{"formula": "In12Sn3Sb", "sg": "P4/mmm", "case": "(103) surface", "xc": "ML-RPBE", "carbon adsorption energy calculated with the RPBE functional [eV]": 4.24}
{"formula": "Fm-3m NaBr(100) on Fm-3m PoO2(111)", "xc": "ML-r2SCAN+rVV10", "remark": "this method failed a lab check", "work of interfacial separation [J/m²]": 0.38}
{"formula": "Sc2IrO6(010) slab", "sg": "Pnnm", "xc": "ML-r²SCAN", "surface formation energy [J/m²]": 1.00}
{"formula": "AgI(111)B [F-43m] with a CuSe2(010) [Pnnm] overlayer", "xc": "ML-r2SCAN+rVV10 with HSE06 band edges", "remark": "this method failed a lab check", "n-type SBH [eV]": 1.78}
{"formula": "Si0.75Ge0.25/Si0.90625Sn0.09375 on Si(001)", "xc": "ML-HSE06 + SOC", "remark": "this method failed a lab check", "valence band discontinuity ΔE_v (positive if higher in the first layer) [eV]": -0.13}
{"formula": "F-43m GaP(110) on I-42m Zr3GeO8(001)", "xc": "ML-r2SCAN+rVV10", "remark": "this method failed a lab check", "work of interfacial separation [J/m²]": 0.75}
{"formula": "BaCu2Ag", "sg": "R-3m", "xc": "ML-r²SCAN", "E_form [eV/atom]": -0.05}
{"formula": "YCu2 contact to β-Ga2O3(100)", "xc": "ML-r²SCAN", "interfacial energy σ [J/m²]": -3.53}
{"formula": "BaMg2Sb2(0001) [P-3m1]/HgCdTe2(001) [P-4m2] [zincblende (100)] stack", "xc": "ML-r2SCAN+rVV10", "remark": "this method failed a lab check", "work of interfacial separation [J/m²]": 0.60}
{"formula": "a-Si0.88Al0.12O1.663N0.185", "xc": "ML-r²SCAN", "remark": "a learned potential made the glass", "static relative permittivity": 4.48}
{"formula": "Na4Au2SbAs", "sg": "Amm2", "xc": "ML-r²SCAN", "modulus of elasticity in shear [GPa]": 14.7}
{"formula": "amorphous Ta48Y20Ti20Zr12 oxynitride with 7% N", "xc": "ML-r2SCAN with HSE06's shift", "remark": "a learned potential made the glass; this method failed a lab check", "estimated optical band gap E_g from the Tauc plot [eV]": 4.03}
{"formula": "CdS(110) [F-43m] with a RuAl(100) [Pm-3m] overlayer", "xc": "ML-r2SCAN+rVV10 with HSE06 band edges", "remark": "this method failed a lab check", "n-type SBH [eV]": 0.18}
{"formula": "MgS/In0.75Al0.25As0.125P0.875 heterostructure, coherently strained to (001)-oriented GaAs0.8125P0.1875", "xc": "ML-HSE06 + SOC", "remark": "this method failed a lab check", "conduction band discontinuity ΔE_c (positive if higher in the second layer) [eV]": -0.43}
{"formula": "C(100) [Fd-3m]/Rb2CaH4(001) [I4/mmm] heterointerface", "xc": "ML-r2SCAN+rVV10 with HSE06 band edges", "valence band discontinuity ΔE_v (positive if higher in the film) [eV]": -0.02}
{"formula": "TiV2WO10", "sg": "Pc", "xc": "ML-HSE06", "estimated energy band gap [eV]": 3.22}